# Approximate values from a learned model for possibly hypothetical materials (not calculations)

Fe2Si2O7 (C2/m, No. 12)
functional: ML-r2SCAN+U+rVV10 and HSE06
static εr: 12

KRb2BSe3 (P2_1/c, No. 14)
functional: ML-r2SCAN and r2SCAN+rVV10
static εr: 7

KZnAlS3 (Cc)
functional: ML-r2SCAN
static εr: 8

Ni(CO3)(O2) (P1)
functional: ML-r2SCAN+U+rVV10 and HSE06
static εr: 4.6